Machine-learning estimates, not calculations

We ran ML-estimated r²SCAN+rVV10 on tetragonal tetrapalladium sulfide (001) on top of cubic Nb3Al2C(100) and found that its work of separation W_sep is 5 J m⁻².
We ran ML-estimated r²SCAN+rVV10 on tetragonal niobium arsenide (001) on top of cubic niobium-tin(110) and found that its work of separation W_sep is 4.7 J m⁻².
When monoclinic scandium tantalate (010) on top of orthorhombic cadmium diphosphide (010) is calculated with ML-estimated r²SCAN+rVV10, the work of separation W_sep is 0.6 J m⁻².
We ran ML-estimated r²SCAN+rVV10 on hexagonal close-packed lutetium(10-10) on top of rhombohedral magnesium titanate (01-12) (remark: this method failed a lab check: work of separation) and found that its work of separation W_sep is 2.3 J m⁻².
When orthorhombic Ru5Si3(010) on top of tetragonal copper gallium sulfide (101) is calculated with ML-estimated r²SCAN+rVV10 (remark: this method failed a lab check: work of separation), the work of separation W_sep is 2 J m⁻².
We ran ML-estimated r²SCAN+rVV10 on orthorhombic Cu3Sn(100) on top of body-centered cubic niobium(100) and found that its work of separation W_sep is 3.2 J m⁻².
We ran ML-estimated r²SCAN+rVV10 on Fm-3m ScAs(100) on Pnma TiSi(001) and found that its work of separation W_sep is 1.3 J m⁻².
We ran ML-estimated r²SCAN+rVV10 on α-Co2Si(001) on top of MAX-phase Ti2GaN(0001) and found that its work of separation W_sep is 4.9 J m⁻².
We ran ML-estimated r²SCAN+rVV10 on gallium(010) deposited on strontium oxide (001) (remark: this method failed a lab check: a work of adhesion's change between two substrates) and found that its work of separation W_sep is 0.8 J m⁻².
When Fm-3m CaS(100) on I4/mmm Ba2PbO4(001) is calculated with ML-estimated r²SCAN+rVV10, the work of separation W_sep is 0.6 J m⁻².
When tetragonal CuAu(110) on top of hexagonal InGaO3(10-10) is calculated with ML-estimated r²SCAN+rVV10 (remark: this method failed a lab check: work of separation), the work of separation W_sep is 1.3 J m⁻².
When tetragonal iron platinum (001) on top of orthorhombic ruthenium diboride (110) is calculated with ML-estimated r²SCAN+rVV10, the work of separation W_sep is 4.6 J m⁻².